Approximate values from a learned model for real and hypothetical materials:

With ML-DFT-r2SCAN, we obtain for Y2MgAu (Fm-3m) a universal anisotropy index of 0.71.

Calculations on skutterudite PrRu4As12 with ML-DFT-r2SCAN yield a universal anisotropy index of 0.062.

With ML-r2SCAN+U, we obtain for MgP2O2(BO3) (C2/c) a universal anisotropy index of 3.5.

Calculations on SrMg2Sc2GaAgAu3 (R3m) with ML-DFT-r2SCAN yield a universal anisotropy index of 0.83.

With ML-DFT-r2SCAN, we obtain for Ce2N2S (P-3m1) a universal anisotropy index of 0.189.

Calculations on V2Zn11 (I-43m) with ML-DFT-r2SCAN yield a universal anisotropy index of 0.179.

With ML-DFT-r2SCAN, we obtain for YScIr (Pnma) a universal anisotropy index of 1.41.

With ML-DFT-r2SCAN, we obtain for Y3Rh2Ga9 (Immm) a universal anisotropy index of 0.177.

With ML-DFT-r2SCAN, we obtain for SrCaZn8Ga9Pt2 (Amm2) a universal anisotropy index of 0.36.

Calculations on La16Se20SO3 (C2/m) with ML-r2SCAN+rVV10 yield a universal anisotropy index of 0.55.

Calculations on FeIr2Al3 (P4/mmm) with ML-DFT-r2SCAN yield a universal anisotropy index of 0.103.

Calculations on Rh3Sn2 (P3_121) with ML-DFT-r2SCAN yield a universal anisotropy index of 0.125.

With ML-DFT-r2SCAN, we obtain for In3Sb2PdAu6 (Immm) a universal anisotropy index of 3.0.

Calculations on Ru2Ni2Rh (C2/m) with ML-DFT-r2SCAN yield a universal anisotropy index of 0.45.

With ML-DFT-r2SCAN, we obtain for ZrVO4 (Cm) a universal anisotropy index of 1.40.

Calculations on YNiAuSi (Cmcm) with ML-DFT-r2SCAN yield a universal anisotropy index of 0.50.

Calculations on YScAgPt (P4mm) with ML-DFT-r2SCAN yield a universal anisotropy index of 0.137.

Calculations on PbSr4H8 (R-3m) with ML-r2SCAN+U yield a universal anisotropy index of 0.248.

With ML-DFT-r2SCAN, we obtain for Ti4PdB6 (P-6m2) a universal anisotropy index of 0.218.

With ML-DFT-r2SCAN, we obtain for Sc3Si2 (P4/mbm) a universal anisotropy index of 0.262.

With ML-DFT-r2SCAN, we obtain for CaSiB2S6 (R-3) a universal anisotropy index of 1.99.

Calculations on Al3Co9Pd8Au4 (P1) with ML-DFT-r2SCAN yield a universal anisotropy index of 1.32.

With ML-DFT-r2SCAN, we obtain for Au2Zn (Pnma) a universal anisotropy index of 1.74.

Calculations on HgBeTe2 (Pmc2_1) with ML-r2SCAN+rVV10 yield a universal anisotropy index of 0.38.